Surrogate-model predictions

2H-AlN, nearest-neighbor Na_Al–Li_Al pair
functional: ML-hybrid DFT (HSE06)
remark: shallow levels aren't counted
(4−/3−) defect level below the bottom of the conduction band: 2.26 eV

diamond cubic Si (Fd-3m), nearest-neighbor C_Si–Ag_Si pair
functional: ML-hybrid DFT (HSE06)
remark: shallow levels aren't counted
(0/+) defect level below the bottom of the conduction band: 1.03 eV